# Machine-learning estimates for real and hypothetical materials (not simulated directly)

With ML-r2SCAN+rVV10, we obtain for Cs4Te7C3S7 (C2/c) a predicted minimum direct band gap with spin-orbit coupling of 1.4 eV.
Calculations on HgMgSbI (R-3m, rhombohedral) with ML-DFT-HSE06 yield a predicted minimum direct band gap with spin-orbit coupling of 1.1 eV.